Estimates, from a fitted model

For each compound: ML-estimated fundamental band gap [eV]; ML-estimated formation enthalpy [eV per atom]
CeZn3P2.9As0.1 | 0.47 -0.75
TmSBrO₄ | 5.95 -2.38
SnZnNa₂Se₄ | 2.05 -0.88
Li2Ge0.94Hf0.06TeO6 | 4.66 -1.88
ZnSrGeSe₄ | 2.45 -1.06
AgBiHfS4 (Imma) | 1.29 -0.88
Bi₀.₂In₁.₈O₅ | 2.64 -1.20
K₁.₉₈Na₀.₀₂MoO₄ | 4.73 -2.22
H₃AsO₄ (No. 218) | 5.59 -1.18
Ba2Er0.92Eu0.08SbO6 | 3.86 -3.05
Na₁.₂Rb₀.₈MnGe₂Se₆ | 1.96 -0.76
rubidium tetraselenotungstate | 1.97 -0.90
In₄BeK₁₀As₈ | 1.00 -0.55
TbCu₃Te₂.₂O₀.₈ | 0.84 -0.98
Bi₁.₉₈ClO₄Ta₀.₀₂Y | 2.47 -2.20
Tb₂CaSrO₅ | 5.02 -3.57